Estimates, from a fitted model

ML-estimated band gap energy [eV]:
Sr2Au0.1Lu0.9RuO6 (P21/c) | 1.29
Cs2AgBi0.2Sb0.8Br6 | 2.14
Mo0.8Si0.2O2 | 1.46
Y4O3N2 (C2/m) | 2.98
Ag2MgHf0.5Zr1.5F14 | 2.37
AgPbCl3 | 3.51
BeSiP2 | 2.02
HRhO2 | 2.05
GeAsClF8 | 5.46
As2Ni3S8 | 1.18
Ca6Co(CN2)2N3 | 2.06
Ba3Tl2O6 (C2/c) | 1.92
Al6Li6Rb4Se3Te11 | 2.58
Sr4V2(Te2S7)3 | 1.51
Os0.42Ru0.58AsS | 1.15
NaTa2I3O13 | 3.93
Zn0.8Mn0.2Te | 2.26
NiH8Br2N4O2 | 3.36
Er3InS6 | 2.21
Cd2Si2Sb3P (C2) | 1.19
P2Pd3S4Se4 | 1.88
MnBe2Te3 | 2.06
Al0.75Ga1.25O3 (C2/m) | 5.45
FeS4 | 1.34